Estimates for ideal, clean interfaces

estimated r²SCAN+rVV10 gives ruthenium aluminide (100) [Pm-3m] covered by calcium(110) [Fm-3m] a work of separation of 3.09 J/m2. estimated r²SCAN+rVV10 predicts that Pm-3m TiIr3(111) on C2/c Nb2O5(100) (remark: this method failed a lab check: work of separation) has a work of separation of 2.11 J/m2. estimated r²SCAN+rVV10 gives P21/c MoO2(100) on P-6m2 NbN(10-10) a work of separation of 1.71 J/m2. estimated r²SCAN+rVV10 predicts that barium orthostannate (001) [I4/mmm] covered by nickel(111) [Fm-3m] (remark: this method failed a lab check: work of separation) has a work of separation of 0.56 J/m2. estimated r²SCAN+rVV10 gives P63/m Nb3Te4(10-10) on Pbca HfO2(010) (remark: this method failed a lab check: work of separation) a work of separation of 1.28 J/m2. estimated r²SCAN+rVV10 gives cobalt monosilicide (100) [P2<sub>1</sub>3] covered by sodium(110) [Im-3m] a work of separation of 1.43 J/m2. estimated r²SCAN+rVV10 predicts that tantalum nitride (100) [Fm-3m] covered by niobium monoboride (010) [Cmcm] has a work of separation of 3.01 J/m2. estimated r²SCAN+rVV10 predicts that potassium magnesium fluoride (110) [Pm-3m] covered by YbPd(110) [Pm-3m] (remark: this method failed a lab check: work of separation) has a work of separation of 0.91 J/m2. estimated r²SCAN+rVV10 predicts that CaGeN<sub>2</sub>(110) [I-42d] covered by hafnium monosilicide (001) [Pnma] (remark: this method failed a lab check: work of separation) has a work of separation of 2.23 J/m2. estimated r²SCAN+rVV10 predicts that P63mc MoN(10-11) on P3121 GeO2(10-10) (remark: this method failed a lab check: work of separation) has a work of separation of 3.12 J/m2. estimated r²SCAN+rVV10 predicts that I4/mcm Ta5Ge3(110) on Pm-3m CsAu(110) (remark: this method failed a lab check: work of separation) has a work of separation of 1.43 J/m2. estimated r²SCAN+rVV10 predicts that R-3m RbHoS2(0001) on I4/mmm Ba2ZnN2(110) has a work of separation of 0.31 J/m2.